Surrogate-model predictions

m-HfO2, complex of an O vacancy and N in an interstitial position (V_O–N_i) | ML-estimated HSE06 hybrid DFT (remark: shallow levels aren't counted) | transition level above valence band (-1/-3): 5.23 eV